junction between Si$_{0.46875}$Ge$_{0.5}$Sn$_{0.03125}$ and Al$_{0.875}$Ga$_{0.125}$As$_{0.8125}$P$_{0.1875}$, pseudomorphic on Ge(110); ML-HSE06 + spin-orbit coupling (remark: this method failed a lab check); E$_v$(Si$_{0.46875}$Ge$_{0.5}$Sn$_{0.03125}$) - E$_v$(Al$_{0.875}$Ga$_{0.125}$As$_{0.8125}$P$_{0.1875}$) 0.89 eV
Si0.34375Ge0.65625/Al0.1875Ga0.8125As on Si(001); ML-HSE06 + spin-orbit coupling (remark: this method failed a lab check); E$_v$(Si$_{0.34375}$Ge$_{0.65625}$) - E$_v$(Al$_{0.1875}$Ga$_{0.8125}$As) 0.33 eV
junction between ZnCdSe (Zn fraction 0.4375) and Al$_{0.8125}$Ga$_{0.1875}$As$_{0.3125}$Sb$_{0.6875}$, pseudomorphic on GaP$_{0.125}$Sb$_{0.875}$(110); ML-HSE06 + spin-orbit coupling (remark: this method failed a lab check); E$_v$(Zn$_{0.4375}$Cd$_{0.5625}$Se) - E$_v$(Al$_{0.8125}$Ga$_{0.1875}$As$_{0.3125}$Sb$_{0.6875}$) -1.13 eV
AlAs0.25P0.75/In0.1875Al0.5625Ga0.25As on InP(001); ML-HSE06 + spin-orbit coupling (remark: this method failed a lab check); E$_v$(AlAs$_{0.25}$P$_{0.75}$) - E$_v$(In$_{0.1875}$Al$_{0.5625}$Ga$_{0.25}$As) -0.33 eV
junction between InAlSb (In fraction 0.1875) and InAlSb (In fraction 0.4375), pseudomorphic on GaSb(001); ML-HSE06 + spin-orbit coupling (remark: this method failed a lab check); E$_v$(In$_{0.1875}$Al$_{0.8125}$Sb) - E$_v$(In$_{0.4375}$Al$_{0.5625}$Sb) -0.17 eV
In0.3125Al0.375Ga0.3125As/Al0.25Ga0.75As on GaAs(001); ML-HSE06 + spin-orbit coupling (remark: this method failed a lab check); E$_v$(In$_{0.3125}$Al$_{0.375}$Ga$_{0.3125}$As) - E$_v$(Al$_{0.25}$Ga$_{0.75}$As) 0.06 eV
Al0.625Ga0.375As0.25Sb0.75/AlAs0.5625Sb0.4375 on InP(001); ML-HSE06 + spin-orbit coupling (remark: this method failed a lab check); E$_v$(Al$_{0.625}$Ga$_{0.375}$As$_{0.25}$Sb$_{0.75}$) - E$_v$(AlAs$_{0.5625}$Sb$_{0.4375}$) 0.51 eV
junction between HgCdS (Hg fraction 0.1875) and In$_{0.8125}$Ga$_{0.1875}$As$_{0.75}$P$_{0.25}$, pseudomorphic on GaAs(001); ML-HSE06 + spin-orbit coupling (remark: this method failed a lab check); E$_v$(Hg$_{0.1875}$Cd$_{0.8125}$S) - E$_v$(In$_{0.8125}$Ga$_{0.1875}$As$_{0.75}$P$_{0.25}$) -1.24 eV